# Predictions of a model fitted to DFT for real and hypothetical materials

When non-crystalline Y-Ga-Ta-O (cation ratio Y:Ga:Ta = 42:38:20) is calculated with ML-DFT-r2SCAN (remark: a learned potential made the glass), the per-atom formation energy is -3.03 eV per atom.
We ran ML-DFT-r2SCAN on non-crystalline Al-Si-Mg-O (cation ratio Al:Si:Mg = 44:31:25) (remark: a learned potential made the glass) and found that its per-atom formation energy is -3.01 eV per atom.
When amorphous Mg94La6 oxynitride with 37% N is calculated with ML-DFT-r2SCAN (remark: a learned potential made the glass), the per-atom formation energy is -1.91 eV per atom.
We ran ML-r²SCAN+D3 on non-crystalline gallium-silicon-antimony-selenium (17 at.% Ga, 31 at.% Si, 38 at.% Sb and 14 at.% Se) (remark: a learned potential made the glass) and found that its per-atom formation energy is -0.10 eV per atom.
When non-crystalline La/Si-doped Ga$_2$O$_3$ (10 cation % La and 7 cation % Si) is calculated with ML-DFT-r2SCAN (remark: a learned potential made the glass), the per-atom formation energy is -2.47 eV per atom.
We ran ML-DFT-r2SCAN on non-crystalline Si-Ta-Y-Ti-O (cation ratio Si:Ta:Y:Ti = 40:39:12:9) (remark: a learned potential made the glass) and found that its per-atom formation energy is -3.03 eV per atom.
We ran ML-DFT-r2SCAN on non-crystalline Si$_{18.1}$La$_{11.3}$Al$_{10.9}$O$_{40.7}$N$_{19.1}$ (remark: a learned potential made the glass) and found that its per-atom formation energy is -2.58 eV per atom.
We ran ML-r²SCAN+D3 on non-crystalline arsenic-antimony-selenium (33 at.% As, 10 at.% Sb and 57 at.% Se) (remark: a learned potential made the glass) and found that its per-atom formation energy is -0.05 eV per atom.
We ran ML-DFT-r2SCAN on amorphous Si82Mg18 oxynitride with 34% N (remark: a learned potential made the glass) and found that its per-atom formation energy is -2.20 eV per atom.
When non-crystalline germanium-antimony-tellurium (16 at.% Ge, 8 at.% Sb and 76 at.% Te) is calculated with ML-r²SCAN+D3 (remark: a learned potential made the glass), the per-atom formation energy is 0.07 eV per atom.
We ran ML-DFT-r2SCAN on non-crystalline Si-Ca-Sc-O (cation ratio Si:Ca:Sc = 61:36:3) (remark: a learned potential made the glass) and found that its per-atom formation energy is -3.11 eV per atom.
When non-crystalline arsenic-antimony-tellurium-selenium (22 at.% As, 8 at.% Sb, 45 at.% Te and 25 at.% Se) is calculated with ML-r²SCAN+D3 (remark: a learned potential made the glass), the per-atom formation energy is 0.05 eV per atom.
When non-crystalline germanium-arsenic-selenium (11 at.% Ge, 31 at.% As and 58 at.% Se) is calculated with ML-r²SCAN+D3 (remark: a learned potential made the glass), the per-atom formation energy is -0.07 eV per atom.
When non-crystalline Si-Al-Mg-O (cation ratio Si:Al:Mg = 59:33:8) is calculated with ML-DFT-r2SCAN (remark: a learned potential made the glass), the per-atom formation energy is -2.97 eV per atom.
When non-crystalline Al$_{26.3}$Si$_{13.5}$O$_{47.5}$N$_{12.6}$ is calculated with ML-DFT-r2SCAN (remark: a learned potential made the glass), the per-atom formation energy is -2.60 eV per atom.
When non-crystalline gallium-germanium-selenium (8 at.% Ga, 4 at.% Ge and 88 at.% Se) is calculated with ML-r²SCAN+D3 (remark: a learned potential made the glass), the per-atom formation energy is -0.06 eV per atom.
When non-crystalline germanium-antimony-tellurium-selenium (14 at.% Ge, 9 at.% Sb, 66 at.% Te and 11 at.% Se) is calculated with ML-r²SCAN+D3 (remark: a learned potential made the glass), the per-atom formation energy is 0.03 eV per atom.
We ran ML-DFT-r2SCAN on amorphous Al48Si29Ta23 oxynitride with 27% N (remark: a learned potential made the glass) and found that its per-atom formation energy is -2.44 eV per atom.
We ran ML-r²SCAN+D3 on amorphous Ge12Se88 (remark: a learned potential made the glass) and found that its per-atom formation energy is -0.01 eV per atom.
We ran ML-DFT-r2SCAN on non-crystalline Si-Sr-Ti-O (cation ratio Si:Sr:Ti = 67:31:2) (remark: a learned potential made the glass) and found that its per-atom formation energy is -3.06 eV per atom.
We ran ML-DFT-r2SCAN on amorphous Si89Ti11 oxynitride with 28% N (remark: a learned potential made the glass) and found that its per-atom formation energy is -2.32 eV per atom.
We ran ML-DFT-r2SCAN on non-crystalline Si$_{30.4}$Al$_{7.6}$O$_{41.5}$N$_{20.5}$ (remark: a learned potential made the glass) and found that its per-atom formation energy is -2.23 eV per atom.
When non-crystalline Si-Y-La-O (cation ratio Si:Y:La = 43:36:21) is calculated with ML-DFT-r2SCAN (remark: a learned potential made the glass), the per-atom formation energy is -3.45 eV per atom.
When non-crystalline Ta$_{32.3}$O$_{41.3}$N$_{26.4}$ is calculated with ML-DFT-r2SCAN (remark: a learned potential made the glass), the per-atom formation energy is -1.98 eV per atom.